Formula & Space group & System & Theory & γ$_{surf}$ [J m⁻²] \\
\hline
K3Ti2Ge12Pd2O28 & I4/m & (110) surface & ML-r²SCAN & 0.62 \\
CsPbIrSbO$_6$(102) surface & P4/nmm, No. 129 & - & ML-r²SCAN & 0.64 \\
Nb$_{48}$Si$_{15}$As(111) surface & P1, No. 1 & - & ML-r²SCAN & 2.33 \\
HfTaFe6 & P4/mmm & (201) surface & ML-r²SCAN & 2.47 \\
Sc6PtCu26Al3 & P-4m2 & (100) surface & ML-r²SCAN & 1.67 \\
Cu$_2$RuO$_3$(012) surface & P2$_1$/m, No. 11 & - & ML-r²SCAN & 0.95 \\
Ga$_{32}$Sb$_{16}$AsP$_{15}$(121) surface & I$\bar{4}$, No. 82 & - & ML-r²SCAN & 0.72 \\
YCa2Si & Cmcm & (010) surface & ML-r2SCAN+rVV10 & 0.70 \\